{"compound": "RuSb on CdS(000-1)", "method": "ML-r²SCAN", "interface energy [J/m²]": 0.68}
{"compound": "ScB12 on 6H-SiC(0001)", "method": "ML-r²SCAN", "interface energy [J/m²]": 1.36}
{"compound": "La2Ni3 on O-terminated diamond(100)", "method": "ML-r²SCAN", "interface energy [J/m²]": -5.25}
{"compound": "RhIn on Ge(110)", "method": "ML-r²SCAN", "interface energy [J/m²]": 0.52}
{"compound": "NiAl on AlGaSb2(110)", "method": "ML-r²SCAN", "interface energy [J/m²]": 1.15}
{"compound": "TaAl3 on AlGaAs2(001)", "method": "ML-r²SCAN", "interface energy [J/m²]": 1.17}
{"compound": "Pd3Pb on ZnSe(001)", "method": "ML-r²SCAN", "interface energy [J/m²]": 0.76}
{"compound": "TiNi3 on GaN(10-10)", "method": "ML-r²SCAN", "interface energy [J/m²]": 1.48}
{"compound": "ReB2 on SiGe(110)", "method": "ML-r²SCAN", "interface energy [J/m²]": 2.40}
{"compound": "Ti3AlC2 on β-Ga2O3(100)", "method": "ML-r²SCAN", "interface energy [J/m²]": -3.65}
{"compound": "VN on H-terminated diamond(110)", "method": "ML-r²SCAN", "interface energy [J/m²]": 0.56}
{"compound": "Ni2In3 on GaN(10-10)", "method": "ML-r²SCAN", "interface energy [J/m²]": 1.68}